Machine-learning estimates, not calculations

B1 MgO, Fe_Mg-Nb_Mg pair | ML-HSE06 | binding energy at E_F = mid-gap 0.15 eV
hexagonal La2O3 [P-3m1], nearest-neighbor pair of an O atom at an interstitial site and a Nb_La substitution | surrogate HSE06 | energy released by the reaction Nb_La(0) + O_i(-2) → Nb_La–O_i(-2) 0.63 eV